Formula  Symmetry  System  Method  Remark  Result
monoclinic As3Te2S2  C2/m, No. 12  (40-1) surface  ML-r²SCAN+rVV10  -  surface energy γ 0.21 J/m2
CuAlSbTe4  I-4  -  ML-r²SCAN+rVV10  -  average electron effective mass 0.89 mₑ
tetragonal Zr4Mn3  I4/mmm, No. 139  (101) surface  ML-DFT (r2SCAN)  -  electron work function 3.52 eV
tetragonal Ca4Al9Zn6Ga8Ag4  P-4m2, No. 115  -  ML-DFT (r2SCAN)  -  E_form -0.26 eV/atom
amorphous Zr0.7Mg0.3O1.7 on 4H-SiC  -  -  ML-r²SCAN with hybrid band edges  a learned potential made the glass; this method failed a lab check  electron tunneling barrier 0.46 eV
La0.5Bi0.5InO3/LaIn0.5Lu0.5O3 heterojunction, pseudomorphic on LaAl0.25Sc0.75O3(001)  -  -  an ML model of a dielectric-dependent hybrid + spin-orbit coupling  this method failed a lab check  band offset CBM(LaIn0.5Lu0.5O3) − CBM(La0.5Bi0.5InO3) 1.61 eV
tetragonal TiAl(101)/cubic ZrIr3(100) junction  -  -  ML-r²SCAN+rVV10  this method failed a lab check  interfacial work of separation 6.28 J/m2
Na2Cu2PoO6  C2/m  (10-1) surface, from the bulk band edges  ML-hybrid DFT (HSE06)  -  E_vac − E_VBM 6.65 eV